Surrogate-model predictions

La6ZnRu5 [P-3m1] / ML-r²SCAN / product of resistivity and electron mean free path along the most favourable axis 20 ×10⁻¹⁶ Ω m²